ML estimates for materials that may not exist (not first-principles results)

ML-r²SCAN gives Sc₅NCl₈ (space group Immm) an average elastic wave velocity v_m of 3.34 km s⁻¹.